{"formula": "amorphous Zr0.87Si0.13O2", "xc": "ML-r²SCAN", "remark": "a learned potential made the glass", "static dielectric constant": 20.8}
{"formula": "amorphous TiO2-MgO (26 mol% MgO, balance TiO2)", "xc": "ML-r²SCAN", "remark": "a learned potential made the glass", "static dielectric constant": 25.4}
{"formula": "amorphous As10Ge64Se26", "xc": "ML-r²SCAN", "remark": "a learned potential made the glass", "static dielectric constant": 21.7}
{"formula": "amorphous SnO2-ZnO-ZrO2-In2O3 (27 mol% ZnO, 21.6 mol% ZrO2 and 8.1 mol% In2O3, balance SnO2)", "xc": "ML-r²SCAN", "remark": "a learned potential made the glass", "static dielectric constant": 16.5}
{"formula": "amorphous ZnO-SnO2-Ga2O3 (23.7 mol% SnO2 and 3.1 mol% Ga2O3, balance ZnO)", "xc": "ML-r²SCAN", "remark": "a learned potential made the glass", "static dielectric constant": 13.8}
{"formula": "amorphous HfO2-WO3-Al2O3-Y2O3 (24.9 mol% WO3, 5.9 mol% Al2O3 and 2.2 mol% Y2O3, balance HfO2)", "xc": "ML-r²SCAN", "remark": "a learned potential made the glass", "static dielectric constant": 15.3}
{"formula": "amorphous Si0.85Al0.08Y0.07O1.925", "xc": "ML-r²SCAN", "remark": "a learned potential made the glass", "static dielectric constant": 4.66}
{"formula": "amorphous Si73Fe27 oxynitride with 59% N", "xc": "ML-r²SCAN", "remark": "a learned potential made the glass", "static dielectric constant": 8.7}
{"formula": "amorphous B2O3-SiO2-Al2O3 (31.9 mol% SiO2 and 10.1 mol% Al2O3, balance B2O3)", "xc": "ML-r²SCAN", "remark": "a learned potential made the glass", "static dielectric constant": 3.78}
{"formula": "amorphous Ta2O5-HfO2-Nb2O5-MgO (37.3 mol% HfO2, 13.4 mol% MgO and 7.5 mol% Nb2O5, balance Ta2O5)", "xc": "ML-r²SCAN", "remark": "a learned potential made the glass", "static dielectric constant": 18.3}
{"formula": "amorphous SiO2-MgO-WO3-GeO2 (15 mol% MgO, 10 mol% WO3 and 7 mol% GeO2, balance SiO2)", "xc": "ML-r²SCAN", "remark": "a learned potential made the glass", "static dielectric constant": 5.20}
{"formula": "amorphous B2O3-Ta2O5-Al2O3 (25 mol% Ta2O5 and 7 mol% Al2O3, balance B2O3)", "xc": "ML-r²SCAN", "remark": "a learned potential made the glass", "static dielectric constant": 6.86}